ML estimates (not simulated directly)

tetragonal Co3Sn6RuTe6 (P4/mmm, tetragonal), (110)-oriented surface; ML-r²SCAN; E_surf 0.61 J/m^2
triclinic Lu3Y5O12 (P1, triclinic), (12-2)-oriented surface; ML-r²SCAN; E_surf 1.28 J/m^2
RhAs3 (Im-3), (310) surface; ML-r²SCAN; E_surf 1.29 J/m^2
orthorhombic Nb2WTbSb3 (Cmcm, orthorhombic), (023)-oriented surface; ML-r²SCAN; E_surf 1.06 J/m^2